According to ML-DFT (r2SCAN), Be1 Li2 S4 Sn1 (space group I-42m, no. 121) (at 300 K) has a frequency below which heat is carried (50%) of 54.3 cm-1.
According to ML-DFT (r2SCAN), F4 S1 Y2 (space group R-3m, no. 166) (at 300 K) has a frequency below which heat is carried (50%) of 83.1 cm-1.
At the ML-r2SCAN+rVV10 level, Al2 K2 Se1 Sn1 Te4 (space group Immm, no. 71) (at 300 K) shows a frequency below which heat is carried (50%) of 34.0 cm-1.
At the ML-r2SCAN+U level, Co1 Lu2 O6 Zr1 (space group R3, no. 146) (at 300 K) shows a frequency below which heat is carried (50%) of 51.0 cm-1.
According to ML-DFT (r2SCAN), P4 Rh2 Se14 Sr1 (space group P-1, no. 2) (at 300 K) has a frequency below which heat is carried (50%) of 30.5 cm-1.
According to ML-r2SCAN+U, F6 Li1 Na2 Ti1 (space group P21/c, no. 14) (at 300 K) has a frequency below which heat is carried (50%) of 62.2 cm-1.
According to ML-r2SCAN+U, Mn1 O7 Sc3 (space group P21, no. 4) (at 300 K) has a frequency below which heat is carried (50%) of 79.2 cm-1.
According to ML-DFT (r2SCAN), K3B3O5(OH)2 (space group Pnma) (at 300 K) has a frequency below which heat is carried (50%) of 51.0 cm-1.
At the ML-r2SCAN+rVV10 level, Sr5N2S2 (space group C2/m) (at 300 K) shows a frequency below which heat is carried (50%) of 44.0 cm-1.
At the ML-r2SCAN+rVV10 level, Ge1 In1 Na1 Se4 (space group P21/c, no. 14) (at 300 K) shows a frequency below which heat is carried (50%) of 23.0 cm-1.
At the ML-DFT (r2SCAN) level, O5 Pr2 Ti1 (space group Pnma, no. 62) (at 300 K) shows a frequency below which heat is carried (50%) of 51.3 cm-1.
At the ML-r2SCAN+U level, Al1 O6 Sb1 V1 (space group P42nm, no. 102) (at 300 K) shows a frequency below which heat is carried (50%) of 97 cm-1.
At the ML-r2SCAN+U level, Ba4 Bi1 Cr2 La1 O12 (space group P2/c, no. 13) (at 300 K) shows a frequency below which heat is carried (50%) of 47.2 cm-1.
According to ML-r2SCAN+rVV10, Cd2B2Se5 (space group P-3m1) (at 300 K) has a frequency below which heat is carried (50%) of 36.9 cm-1.
According to ML-r2SCAN+U, Al2 Co1 O6 Sn1 (space group P21, no. 4) (at 300 K) has a frequency below which heat is carried (50%) of 76.5 cm-1.
According to ML-r2SCAN+U, CoIn2SnO6 (space group R3) (at 300 K) has a frequency below which heat is carried (50%) of 59.5 cm-1.
According to ML-r2SCAN+rVV10, Ag1 Se3 Sr1 Y1 (space group Cmcm, no. 63) (at 300 K) has a frequency below which heat is carried (50%) of 39.7 cm-1.
At the ML-DFT (r2SCAN) level, BaSr2MgGe2O8 (space group P-3m1) (at 300 K) shows a frequency below which heat is carried (50%) of 82.1 cm-1.
According to ML-r2SCAN+rVV10, As1 Ga5 In3 S11 Sc1 (space group P-1, no. 2) (at 300 K) has a frequency below which heat is carried (50%) of 31.5 cm-1.
According to ML-r2SCAN+rVV10, Br1 S1 Sc1 (space group Pmmn, no. 59) (at 300 K) has a frequency below which heat is carried (50%) of 68.5 cm-1.
According to ML-r2SCAN+rVV10, Hg1 Te2 Zn1 (space group I-42d, no. 122) (at 300 K) has a frequency below which heat is carried (50%) of 18.8 cm-1.
According to ML-r2SCAN+rVV10, Bi2 Cs1 Rb1 Sn2 (space group P3m1, no. 156) (at 300 K) has a frequency below which heat is carried (50%) of 25.9 cm-1.
According to ML-DFT (r2SCAN), Ba3 K2 O4 (space group R-3m, no. 166) (at 300 K) has a frequency below which heat is carried (50%) of 49.7 cm-1.
At the ML-r2SCAN+rVV10 level, Mn1 Se6 Sr3 U1 (space group R-3c, no. 167) (at 300 K) shows a frequency below which heat is carried (50%) of 37.4 cm-1.
At the ML-DFT (r2SCAN) level, Cd1 O3 Zn2 (space group Immm, no. 71) (at 300 K) shows a frequency below which heat is carried (50%) of 56.6 cm-1.
According to ML-r2SCAN+U, Ca1 Mn2 O5 Sr1 (space group Pbam, no. 55) (at 300 K) has a frequency below which heat is carried (50%) of 79.8 cm-1.
According to ML-DFT (r2SCAN), Bi1 O6 Sb1 Ti1 (space group P-31c, no. 163) (at 300 K) has a frequency below which heat is carried (50%) of 76.8 cm-1.
At the ML-r2SCAN+rVV10 level, K4Ru2OBr10 (space group I4/mmm) (at 300 K) shows a frequency below which heat is carried (50%) of 25.8 cm-1.
At the ML-DFT (r2SCAN) level, In2Cu(SO4)2(WO3)2 (space group P-1) (at 300 K) shows a frequency below which heat is carried (50%) of 41.9 cm-1.
At the ML-DFT (r2SCAN) level, NdBi2O4F (space group P4/mmm) (at 300 K) shows a frequency below which heat is carried (50%) of 59.5 cm-1.
According to ML-r2SCAN+rVV10, Ag1 Bi1 S3 Sr1 (space group P-1, no. 2) (at 300 K) has a frequency below which heat is carried (50%) of 26.1 cm-1.
According to ML-DFT (r2SCAN), YSc3(AlO3)4 (space group P-1) (at 300 K) has a frequency below which heat is carried (50%) of 85.5 cm-1.